Estimates for ideal, clean interfaces

* Fm-3m Co2MnSn(100) on P4/mmm PdHg(101): ML-predicted r2SCAN+rVV10 work of separation 3.14 J/m²
* F-43m AgI(100) on Fm-3m KCl(110): ML-predicted r2SCAN+rVV10 work of separation 0.35 J/m²